ML estimates for materials that may not exist (not simulated directly)

With ML-r²SCAN+rVV10, we obtain for the (100) face of CdI4MgSe4Zn4 (space group P21/c) a surface energy per unit area of 0.26 J/m². With ML-r²SCAN with HSE06 band edges, we obtain for Mg on Cu's site in CuZn2InS4 (space group I-42m) (in the growth that favours it most) (remark: further charges may be stable) a defect formation energy E^f for a mid-gap Fermi level of 0.19 eV. With ML-r2SCAN, we obtain for barium manganese arsenide (Ba2MnAs2) (space group Ibam) (at a temperature of 300 K) a lattice thermal conductivity without isotope scattering of 1.87 W m-1 K-1. With ML-r2SCAN, we obtain for intermetallic Ca3Ga15Cu2Ag4 (space group Immm) a predicted VBM–CBM gap of 0.00 eV. Calculations on a neutral S vacancy in Pd4HgAsS3 (space group P-3m1) (S-rich) with ML-r2SCAN yield a defect formation energy of 1.65 eV. Calculations on Ti5Si3 on c-BN(110) with ML-r²SCAN with HSE06 band edges (remark: this method failed a lab check) yield a φ_Bn of 3.12 eV. With ML-HSE06 + spin-orbit coupling, we obtain for the Ga0.1875In0.8125As–MgS heterointerface on GaSb(001) (remark: this method failed a lab check) a valence-band offset (In0.8125Ga0.1875As minus MgS) of 2.03 eV. Calculations on the Ga0.625In0.375As–GaAs heterointerface on GaAs0.5P0.5(110) with ML-HSE06 + spin-orbit coupling (remark: this method failed a lab check) yield a valence-band offset (In0.375Ga0.625As minus GaAs) of 0.20 eV. Calculations on Ba4Ir2Mg3O16V3 (space group Pna21) with ML-r²SCAN+U and HSE06 yield a static dielectric constant of 16.1. With ML-r2SCAN, we obtain for Cu alloyed with Tl (T = 750 K) a Gibbs free energy of grain boundary segregation of -0.73 eV. Calculations on the (012) surface of Sc7Ga3 (space group Immm) with ML-PBEsol yield a surface energy per unit area of 1.41 J/m². Calculations on P4Pd2Th3Tm (space group C2/m) with ML-r2SCAN yield a compression modulus of 119 GPa. Calculations on the interface between ScB2 and ZnO(000-1) with ML-r²SCAN with HSE06 band edges (remark: this method failed a lab check) yield a φ_Bn of -0.11 eV. With an ML model of a dielectric-dependent hybrid + spin-orbit coupling, we obtain for the KSb0.5Ta0.5O3–Na0.5K0.5NbO3 heterointerface on CaZr0.75Ti0.25O3(001) (remark: this method failed a lab check) a conduction-band offset (K0.5Na0.5NbO3 minus KTa0.5Sb0.5O3) of -1.53 eV. Calculations on copper chromium oxide (CuCr2O4) (space group Pmmn) with ML-r²SCAN+U yield an average linear thermal expansion coefficient at 300 K of 7.5 ppm/K. Calculations on As_P in potassium phosphide (KP) (space group P21/c) (in the growth environment that most promotes this defect) with ML-r²SCAN+rVV10 with HSE06 band edges (remark: further charges may be stable) yield a defect formation energy E^f for a mid-gap Fermi level of 0.00 eV.